ML estimates for possibly hypothetical materials

When TlMgPO$_{4}$ [#4] is calculated with ML-r²SCAN, the ε$_{∞}$ is 3.0.
We ran ML-r²SCAN on La$_{2}$NiCu [#38] and found that its E$_{form}$ is -0.2 eV atom⁻¹.
We ran ML-r²SCAN on a dilute As dopant in Ir [#225] and found that its solution enthalpy referenced to the pure solute element is 1.6 eV.
When Lu2Ta3O7 [P63/mmc] is calculated with ML-r²SCAN, the E$_{form}$ is -3.0 eV atom⁻¹.
When the LiNbS$_{2}$(0001) surface [#194] is calculated with ML-r2SCAN+rVV10, the ionisation energy is 2.1 eV.
We ran ML-r²SCAN on CrMn$_{2}$AlC [#123] and found that its incompressibility is 130 GPa.
When K$_{3}$LiNi$_{2}$C$_{8}$ [#6] is calculated with ML-HSE06 (remark: without LO-TO splitting), the maximum zone-center phonon frequency (no LO-TO splitting) is 2097 1/cm.
We ran ML-r²SCAN on Cd$_{3}$Si$_{4}$O$_{10}$(O$_{2}$) [#9] and found that its shear modulus G is 27 GPa.
We ran ML-r2SCAN+U+rVV10 and HSE06 on MnLiF$_{3}$ [#2] and found that its ε$_{∞}$ is 2.1.
We ran ML-HSE06+SOC on In0.3125Ga0.6875P/GaP on GaAs(110) (remark: this method failed a lab check) and found that its conduction band discontinuity ΔE$_{c}$ (positive if higher in the second layer) is -0.1 eV.
We ran ML-r2SCAN+rVV10 on AgMg(110) deposited on ZnO(10$\bar{1}$0) (wurtzite type) (remark: this method failed a lab check) and found that its work of separation is 1.6 J/m².
We ran ML-r²SCAN on La$_{7}$Au$_{2}$ [#162] and found that its estimated E$_{gap}$ is 0.0 eV.